{"compound": "Co4Ge2MnSc", "space_group": "R-3m, no. 166", "method": "ML-r²SCAN", "bulk modulus [GPa]": 173}
{"compound": "Gd2CoCu4Sn2", "space_group": "I4/mmm", "method": "ML-r²SCAN", "bulk modulus [GPa]": 96}